Zr3FeRh2ZnAl2 (space group No. 38); ML-r2SCAN; estimated energy band gap: 0.00 eV
Si0.59K0.21B0.2Ox glass; ML-r²SCAN+rVV10 (remark: a learned potential made the glass); energy of formation: -2.80 eV per atom